Neural-network predictions for possibly hypothetical materials (not first-principles results)

ordered CaHf$_{0.5}$Zr$_{0.5}$O$_3$ (P4mm, #99) by ML-DFT-r2SCAN → hydrostatic bulk modulus 132 GPa
La2In14Ga6Sn5Te2 (C2/m) by ML-DFT-r2SCAN → hydrostatic bulk modulus 46 GPa